Machine-learned estimates follow: all values approximate what the named method would give, and none is a calculation or measurement. Some random noise has been added.

Based on ML-predicted HSE, the binding energy (positive if they attract) (between neutral defects) for a fluorine–chromium defect pair ($\mathrm{F_{Si}}$–$\mathrm{Cr_{i}}$) in diamond cubic Si (Fd$\bar{3}$m) is estimated at 2.45 eV.
Within ML-predicted HSE, the binding energy (positive if they attract) (between neutral defects) for Na on Ge's site next to W on Ge's site in zinc-blende SiGe (F-43m, an ordered alloy) comes to 1.2 eV.
For a defect pair of a substitutional silver impurity and interstitial cobalt in diamond cubic elemental silicon, the ML-predicted HSE complex binding energy (neutral pair from neutral constituents, positive means attraction) is 1.6 eV.
What does ML-predicted HSE give for the association energy (neutral pair from neutral constituents, energy released on pairing) of sodium on the silicon site paired with a vanadium interstitial in zinc blende Si0.5Ge0.5 (an ordered alloy)? 2.8 eV.
Estimated capture energy (drop in energy on adding one neutral interstitial to the neutral cluster) for the defect in germanium made by adding Ag at an interstitial site to a vacant site bordered by one Si in substitutional positions (ML-predicted HSE): 4.0 eV.
Going by ML-predicted HSE, the total binding energy for a vacancy with one Sn and two Ge on neighbouring lattice sites in diamond cubic Si (Fd-3m) (remark: all defects neutral) should be 2.1 eV.
